| formula | symmetry | theory | shear modulus [GPa] |
|---|---|---|---|
| tetragonal Sr₂PtH₆ | #139 | ML-r²SCAN | 28.9 |